Approximate values from a learned model for real and hypothetical materials:

With ML-r2SCAN with HSE06 band edges, we obtain for Yb3Ge5 on silicon (001) (remark: this method failed a lab check) a φ_Bn of 0.15 eV.
With ML-r2SCAN with HSE06 band edges, we obtain for YZn12 on SiGe(110) (remark: this method failed a lab check) a φ_Bn of 0.66 eV.
Calculations on IrSn on gallium phosphide (001) with ML-r2SCAN with HSE06 band edges (remark: this method failed a lab check) yield a φ_Bn of 1.32 eV.
Calculations on Ti2Ga3 on InGaAs2 (001) with ML-r2SCAN with HSE06 band edges (remark: this method failed a lab check) yield a φ_Bn of -0.12 eV.
Calculations on V3Sn on aluminum nitride (000-1) with ML-r2SCAN with HSE06 band edges (remark: this method failed a lab check) yield a φ_Bn of 2.05 eV.
Calculations on ScNi on In2AsP(001) with ML-r2SCAN with HSE06 band edges (remark: this method failed a lab check) yield a φ_Bn of -0.28 eV.
With ML-r2SCAN with HSE06 band edges, we obtain for Ti2Ga on O-terminated diamond (001) (remark: this method failed a lab check) a φ_Bn of 2.85 eV.
With ML-r2SCAN with HSE06 band edges, we obtain for MgIr2 on 4H-SiC (000-1) (remark: this method failed a lab check) a φ_Bn of 1.03 eV.
Calculations on lutetium on silicon (111) with ML-r2SCAN with HSE06 band edges (remark: this method failed a lab check) yield a φ_Bn of 0.20 eV.
With ML-r2SCAN with HSE06 band edges, we obtain for ErZn12 on c-BN (110) (remark: this method failed a lab check; 4f levels left out) a φ_Bn of 2.40 eV.
Calculations on NbIr on aluminum antimonide (001) with ML-r2SCAN with HSE06 band edges (remark: this method failed a lab check) yield a φ_Bn of 0.98 eV.
With ML-r2SCAN with HSE06 band edges, we obtain for Nb5Te4 on α-Ga2O3 (0001) (remark: this method failed a lab check) a φ_Bn of 0.99 eV.
With ML-r2SCAN with HSE06 band edges, we obtain for Zr2Rh on 6H-SiC(0001) (remark: this method failed a lab check) a φ_Bn of 0.88 eV.
Calculations on La2Ni3 on 3C-SiC(110) with ML-r2SCAN with HSE06 band edges (remark: this method failed a lab check) yield a φ_Bn of 0.61 eV.
Calculations on yttrium monoselenide on silicon (111), with interfacial Ti with ML-r2SCAN with HSE06 band edges (remark: this method failed a lab check) yield a φ_Bn of 0.45 eV.
With ML-r2SCAN with HSE06 band edges, we obtain for ScSn2 on aluminum nitride (000-1) (remark: this method failed a lab check) a φ_Bn of 1.99 eV.
With ML-r2SCAN with HSE06 band edges, we obtain for YGa2 on c-BN (001) (remark: this method failed a lab check) a φ_Bn of 3.11 eV.
Calculations on ZrC on ZnO(0001) with ML-r2SCAN with HSE06 band edges (remark: this method failed a lab check) yield a φ_Bn of -0.31 eV.
With ML-r2SCAN with HSE06 band edges, we obtain for Zr2Pd on silicon (110), with interfacial Ba (remark: this method failed a lab check) a φ_Bn of 0.35 eV.
Calculations on YIr on silicon (001), with interfacial Pt with ML-r2SCAN with HSE06 band edges (remark: this method failed a lab check) yield a φ_Bn of 0.33 eV.
Calculations on Ir2Si on AlSb(001) with ML-r2SCAN with HSE06 band edges (remark: this method failed a lab check) yield a φ_Bn of 0.99 eV.
Calculations on YIr2 on germanium (001) with ML-r2SCAN with HSE06 band edges (remark: this method failed a lab check) yield a φ_Bn of 0.38 eV.
Calculations on Ta2AlC on Si(001), with segregated Zn with ML-r2SCAN with HSE06 band edges (remark: this method failed a lab check) yield a φ_Bn of 0.33 eV.
With ML-r2SCAN with HSE06 band edges, we obtain for Ti3Rh5 on diamond(110) (remark: this method failed a lab check) a φ_Bn of 4.31 eV.
With ML-r2SCAN with HSE06 band edges, we obtain for lutetium on gallium nitride (000-1) (remark: this method failed a lab check) a φ_Bn of 0.29 eV.
With ML-r2SCAN with HSE06 band edges, we obtain for rhodium germanide on silicon (111) (remark: this method failed a lab check) a φ_Bn of 0.60 eV.
With ML-r2SCAN with HSE06 band edges, we obtain for lanthanum monosulfide on gallium nitride (000-1) (remark: this method failed a lab check) a φ_Bn of 1.36 eV.
With ML-r2SCAN with HSE06 band edges, we obtain for Gd3Si5 on SiGe(001) (remark: this method failed a lab check; 4f levels left out) a φ_Bn of 0.44 eV.
Calculations on NbGa3 on Cd2SeTe (110) with ML-r2SCAN with HSE06 band edges (remark: this method failed a lab check) yield a φ_Bn of -0.06 eV.
Calculations on Nb4N5 on silicon (001) with ML-r2SCAN with HSE06 band edges (remark: this method failed a lab check) yield a φ_Bn of 0.59 eV.
Calculations on Y5Si3 on SiGe (110) with ML-r2SCAN with HSE06 band edges (remark: this method failed a lab check) yield a φ_Bn of 0.54 eV.
Calculations on PdBi2 on InGaP2 (110) with ML-r2SCAN with HSE06 band edges (remark: this method failed a lab check) yield a φ_Bn of 0.95 eV.